TaNb12Sb3 (Pmmm, No. 47) by ML-DFT-r2SCAN → imaginary part of the dielectric constant due to interband transitions at 1.25 eV 46.1
TiPt3Rh4 (Amm2) by ML-DFT-r2SCAN → imaginary part of the dielectric constant due to interband transitions at 1.25 eV 59.2